Surrogate-model predictions

At the ML-r²SCAN+rVV10 level, HoTl(110)/Cr5B3(001) shows a work of separation of 3.59 J/m².
At the ML-r²SCAN+rVV10 level, Pmmn Cu3Sn(021) on Immm V3B4(001) shows a work of separation of 3.44 J/m².
At the ML-r²SCAN+rVV10 level, Pm-3m MgPd(100) on Cmcm TiSi2(010) shows a work of separation of 3.3 J/m².
At the ML-r²SCAN+rVV10 level, Gd2BiO2(001)/SrMg(100) shows a work of separation of 2.05 J/m².
At the ML-r²SCAN+rVV10 level, Pd7Se2(001)/Ba3SiO5(110) (remark: this method failed a lab check: work of separation) shows a work of separation of 1.54 J/m².
At the ML-r²SCAN+rVV10 level, Pnma Ca3SiO(001) on Fd-3m Ge(110) shows a work of separation of 1.79 J/m².
According to ML-r²SCAN+rVV10, CuAu3(111)/ScPd3(100) has a work of separation of 3.12 J/m².
At the ML-r²SCAN+rVV10 level, PrH2(111)/Rb2Te(111) (remark: this method failed a lab check: work of separation) shows a work of separation of 0.24 J/m².
At the ML-r²SCAN+rVV10 level, Ni2Ge(001)/Co2MnSi(211) shows a work of separation of 4.48 J/m².
According to ML-r²SCAN+rVV10, V2AlC(0001)/BaCu2Se2(001) (remark: this method failed a lab check: work of separation) has a work of separation of 3.24 J/m².
According to ML-r²SCAN+rVV10, Fe4N(111)/KLaTe2(0001) (remark: this method failed a lab check: work of separation) has a work of separation of 0.37 J/m².
At the ML-r²SCAN+rVV10 level, I4/mmm Sr4P2O(101) on Fm-3m Rb2S(111) shows a work of separation of 0.42 J/m².
According to ML-r²SCAN+rVV10, Zr5Si3(10-10)/perovskite CaSnO3(100) (remark: this method failed a lab check: work of separation) has a work of separation of 3.63 J/m².
According to ML-r²SCAN+rVV10, TaNi3(100)/Cr3C(010) has a work of separation of 5.59 J/m².
At the ML-r²SCAN+rVV10 level, Ti3AlC2(0001)/ZrSi(111) shows a work of separation of 3.66 J/m².
According to ML-r²SCAN+rVV10, Nb2C(100)/NbAu2(10-11) has a work of separation of 3.57 J/m².
According to ML-r²SCAN+rVV10, Cs(100)/BeO2H2(011) (remark: this method failed a lab check: work of separation) has a work of separation of 0.33 J/m².
According to ML-r²SCAN+rVV10, Zr3AlN(021)/Ta2Te3(20-1) has a work of separation of 1.72 J/m².
According to ML-r²SCAN+rVV10, tetragonal HfO2(100)/ZnGeN2(010) has a work of separation of 1.64 J/m².
At the ML-r²SCAN+rVV10 level, P63/mmc AuSn(10-11) on Fm-3m HfN(100) shows a work of separation of 1.97 J/m².
At the ML-r²SCAN+rVV10 level, BaSnO3(100)/AuBr(001) shows a work of separation of 0.38 J/m².
According to ML-r²SCAN+rVV10, P63/mmc Hf(0001) on Pm-3m YPt3(110) has a work of separation of 5.48 J/m².
At the ML-r²SCAN+rVV10 level, VNi3(001)/V3Sn(100) shows a work of separation of 4.68 J/m².
According to ML-r²SCAN+rVV10, FePt(100)/LaPt2(111) has a work of separation of 3.32 J/m².